Estimates, from a fitted model

For each compound: ML-estimated highest Γ-point phonon frequency [cm⁻¹]; ML-estimated melting point [K]; ML-estimated bulk modulus [GPa]; ML-estimated thermal conductivity [W/(m K)]; ML-estimated linear thermal expansion coefficient [10⁻⁶/K]
Ba3InSb3 = 160, 1400, 30, 0.77, 15.6
Rb4CdP2 = 340, 920, 17, 1.1, 29.6
RbGaH4 = 1800, 470, 10, 2.0, 36.5
YNi2SbO6 = 710, 2100, 180, 5.4, 9.3
K5CrAs2H2O8 = 1600, 950, 35, 1.0, 26.1
MnGa2H16Ge4S4N4 = 2000, 590, 22, 1.9, 16.9
Li2Pr2Zr3O10 [I4/mmm] = 750, 2200, 130, 2.4, 10.4
VCoMoO7 = 990, 1200, 63, 2.3, 7.8